Estimates, from a fitted model

# ML-estimated melting point [kelvin]
TlNa3, 566
CuBiTa2Se6, 1294
NdLuO3, 2515
ZnNa4H12N6, 529
Ti2MgCa2O7, 1897
TeO4, 661
LaH0.874Li0.046I2, 1090
RbCo3H7O7, 791
BiNa3S3, 987
Co3La, 1312
K3AsS4 (R3c), 897
ErTi, 1592
InNiMn, 1186
Sr(ReO4)2, 966
BaTm3Zn6Hg2, 1185
Ti2Al0.13Cu0.87N, 1853
SbF5, 374
Ni2HoSrSb3, 1472
Ca17Y2, 981
Cs2Cr2O7, 725
CaS11, 465
BeB2O4, 1534
SiAg2PbSO6, 975
Mg3Lu, 1078